Machine-learning estimates, not calculations

Compound	Space group	Case	Functional	Remark	Result
monoclinic ZrO2	P21/c	Mg on Zr's site next to Re on Zr's site	ML-predicted HSE06	shallow levels aren't counted	ε(+3/+1) measured down from the conduction band edge 4.44 eV
wurtzite AlN	P63mc	nearest-neighbour configuration of Fe at a site normally held by Al and a vacant N site	ML-HSE06	shallow levels aren't counted	+2/+1 charge-state transition energy above the VBM 1.16 eV
Si-I	-	interstitial iron paired with interstitial vanadium	ML-estimated HSE06	-	complex binding energy (Fe_i^{•} + vanadium_i^{•} -> (Fe_i–vanadium_i)^{••}, energy released on pairing) 0.24 eV
α-Al2O3	R-3c	complex of substitutional Mg on the Al site and S substituting for O at nearest-neighbour separation	ML-HSE06	-	energy released by the reaction Mg_Al(-1) + S_O(+2) → Mg_Al–S_O(+1) 1.28 eV
m-HfO2	-	magnesium on the hafnium site next to a potassium atom at an interstitial site	surrogate HSE06	-	binding energy of the complex formed via Mg_Hf(-2) + K_i(+1) → Mg_Hf–K_i(-1) 1.27 eV
h-BN	P63/mmc	As_B-O_N pair	surrogate HSE06	shallow levels aren't counted	position of the +1/-1 level above the VBM 3.55 eV
2H-WSe2	P63/mmc	Ge on W's site next to interstitial C	surrogate HSE06	-	binding energy for all-neutral constituents 2.76 eV
molybdenite (MoS2)	P63/mmc	Mo in place of one S atom paired with an Y_Mo substitution	estimated HSE06	-	complex binding energy, Mo_S(0) + Y_Mo(-2) → Mo_S–Y_Mo(-2) 0.15 eV
germanium	-	substitutional Ti on the Ge sublattice next to a Cr_i interstitial	ML-HSE06	shallow levels aren't counted	location of ε(+1/0) above the valence band edge 0.73 eV
cubic CeO2	-	single Cl interstitial adjacent to the La-on-Ce substitution	ML-estimated HSE06	-	fixed-charge binding energy for La_Ce(-1) + Cl_i(-1) → La_Ce–Cl_i(-2) 0.43 eV
tetragonal SrTiO3	-	C_Sr substitution next to Mg substituting for Ti	ML-predicted HSE06	-	neutral binding energy 3.86 eV
rutile SnO2	-	nearest-neighbour configuration of a single Cl interstitial and interstitial Be	surrogate HSE06	-	Fermi-level-dependent binding energy at the valence band's top -0.69 eV
BAs	F-43m	vacancy-mediated carbon diffusion, zinc-blende, on B's site, paired with a vacancy of B, charge 0	estimated r2SCAN	-	migration barrier 3.59 eV
zinc-blende GaAs	-	Cl on As's site next to S on As's site	surrogate HSE06	-	binding energy in the neutral charge state 0.34 eV
crystalline InGaZnO4, with Ga and Zn ordered in rows	-	complex of a single H interstitial and K occupying one Zn site at nearest-neighbour separation	ML-predicted HSE06	-	pair binding energy for a Fermi level at the valence band's top 0.2 eV
α-quartz SiO2	-	arsenic in place of one oxygen atom paired with sodium substituting for silicon	surrogate HSE06	-	fixed-charge binding energy (q = +2) 7.67 eV
cubic InP	F-43m	single Cl interstitial paired with C on the In sublattice at nearest-neighbour distance	surrogate HSE06	-	binding energy of the neutral pair 1.81 eV
4H-SiC	P63mc	nearest-neighbor pair of a H_i interstitial and substitutional S on the Si sublattice	estimated HSE06	-	binding energy of the neutral pair 2.28 eV
zinc-blende GaP	-	Re_Ga-V_P pair	ML-estimated HSE06	shallow levels aren't counted	E(0/-1) − E_VBM 1.06 eV
cuprite Cu2O	-	B_Cu-Na_Cu pair	ML-predicted HSE06	shallow levels aren't counted	transition level above valence band (+1/0) 1.35 eV
bixbyite Y2O3	-	F_O-Sr_Y pair	ML-predicted HSE06	shallow levels aren't counted	transition level above valence band (-1/-2) 5.48 eV
hexagonal La2O3	-	As on O's site next to Be on La's site	surrogate HSE06	-	fixed-charge binding energy for As_O(+5) + Be_La(+1) → As_O–Be_La(+6) 3.75 eV
β-Ga2O3	-	vacant Ga site and the Ca_Ga substitutional defect on neighbouring sites	estimated HSE06	shallow levels aren't counted	thermodynamic charge transition level (-2/-3) from the valence band 2.28 eV
anatase (TiO2)	-	titanium vacancy beside rhenium replacing a titanium atom	surrogate HSE06	-	binding energy when E_F lies at the conduction band's bottom 0.52 eV
Si2N2O	Cmc21	C on O's site next to interstitial H	ML-predicted HSE06	-	defect-pair binding energy for C_O(-2) + H_i(-1) → C_O–H_i(-3) -0.94 eV
rhombohedral LaAlO3	-	Cl on O's site next to Sc on La's site	ML-HSE06	-	binding energy for all-neutral constituents 0.48 eV
rock-salt MgO	-	first-neighbour pair formed by one Sr atom in place of a host Mg atom and F substituting for O	estimated HSE06	shallow levels aren't counted	transition level above valence band (+1/0) 6.28 eV
bixbyite In2O3	-	bromine on the oxygen site next to a fluorine interstitial	ML-estimated HSE06	-	binding energy with pair and constituents neutral 2.3 eV
zinc-blende GaSb	-	La_Ga–V_Ga complex [+3]	ML-estimated r2SCAN	-	migration enthalpy 2.06 eV
BeO	P63mc	niobium migration by the interstitial mechanism, wurtzite, charge +2	surrogate r2SCAN	-	hopping barrier for long-range diffusion 1.81 eV
α-SnO	-	complex of F substituting for O and P substituting for O	estimated HSE06	-	binding energy (positive if they attract) (F_O(+1) + P_O(-1) → F_O–P_O(0)) 0.36 eV
C	Fd-3m	Te on C's site next to interstitial vanadium (V, which isn't a vacancy)	ML-predicted HSE06	-	pairing energy (neutral pair from neutral constituents, positive = bound) 2.84 eV